These calculated values have been blurred a little, so none is exact.

Approximate r2SCAN with HSE06 band edges predicts the hole barrier for a-ZrO2 with a crystalline trinickel aluminide overlayer, interfacial oxygen 4.5 nm⁻² (remark: a learned potential made the glass; doubtful) to be about 3.6 eV.
What does approximate PBE0 give for the transition level above valence band (-2/-3) of the Si_Hf–N_O pair in o-hafnium(IV) oxide (Pca21, #29) (remark: some electrons of N_O–Si_Hf(-2) may be the host's own; some electrons of N_O–Si_Hf(-3) may be the host's own)? about 5.65 eV.
In approximate dielectric-dependent hybrid + spin-orbit coupling, the hole barrier from the first layer into the second associated with a β-AlIn0.25Ga0.75O3/β-Al0.25In0.25Ga1.5O3 heterostructure, (010) orientation, at the in-plane lattice constant of β-Ga2O3 (remark: this method failed a lab check: barrier for holes) is about -0.2 eV.
We report the approximate DFT (r2SCAN) transition level above valence band (-1/-2) for the v_B–C_B pair in cubic boron nitride as 2.8 eV.
At the approximate r2SCAN+rVV10 level, the work of separation for a film of molybdenum disilicide (001) [I4/mmm] on platinum tetrafluoride (110) [Fdd2] (remark: this method failed a lab check: work of separation) is about 3.07 J/m².
For P-31m Ta2N(10-10) on Pnma SrCaGe(001) (remark: this method failed a lab check: a barrier's change between two metals on one substrate), approximate r2SCAN+rVV10 with HSE06 band edges gives the electron barrier as 1.0 eV.
The approximate PBE0 value of the binding energy (positive if they attract) (C_O(-2) + F_O(-1) → C_O–F_O(-3)) for the F_O–C_O pair in alpha-aluminum(III) oxide (R-3c, #167) is about 0.90 eV.
The approximate r2SCAN+rVV10 with HSE06 band edges electron barrier from the lower sheet into the upper for MoTeSe on PtTeS is 0.5 eV.
